Machine-learning estimates, not calculations

According to estimated r2SCAN, W migration by the interstitial mechanism in HfO2 [Pca21] (polar orthorhombic, charge +1) has a migration energy of 2.46 eV. At the ML-HSE06 level, a nearest-neighbor pair of Ge substituting for C and a Cu_C substitution in diamond (C) shows a complex binding energy with E_F at mid-gap of 1.66 eV. At the surrogate r2SCAN level, vacancy-mediated I_P (V_P partner), q = -3 in GaP (zinc-blende) shows a migration barrier of 3.39 eV. According to surrogate HSE06, the nearest-neighbour configuration of the B-on-C substitution and an extra N atom between lattice sites in 4H-SiC (remark: shallow levels aren't counted) has a thermodynamic -1/-2 level above the valence band of 2.86 eV. According to estimated HSE06, the Cr interstitial in charge state 0 in Ga2O3 (β-phase) has a diffusion barrier of 0.34 eV. According to ML-estimated HSE06, the first-neighbour pair formed by substitutional Sn on the Si site and an extra Cr atom between lattice sites in α-quartz SiO2 [P3221] has a binding energy (positive if they attract) (Fermi level at mid-gap) of 0.63 eV. At the ML-HSE06 level, As substituting for Ga and substitutional Cd on the Ga site side by side in zinc-blende GaAs shows a E_B (neutral) of 1.19 eV. According to ML-HSE06, Hf on Al's site next to K on Al's site in sapphire (Al2O3) has an association energy for Hf_Al(+1) + K_Al(-2) → Hf_Al–K_Al(-1) of 1.31 eV. According to ML-HSE06, the K_Ti-S_O complex in anatase TiO2 (remark: shallow levels aren't counted) has a ε(+3/+1) referenced to the valence band edge of 2.11 eV. At the ML-predicted r2SCAN level, chlorine migration by the vacancy mechanism in InP [F-43m] (zinc-blende, on P's site, paired with a vacancy of P, charge +3) shows a long-range migration barrier of 2.16 eV. According to ML-HSE06, Ni in interstitial configuration carrying total charge +3 in LaAlO3 (rhombohedral) has a long-range migration barrier of 2.49 eV. According to ML-estimated HSE06, a complex of Ba on the Zr site and In at a Zr site in m-ZrO2 (remark: shallow levels aren't counted) has a location of ε(0/-1) above the valence band edge of 0.83 eV.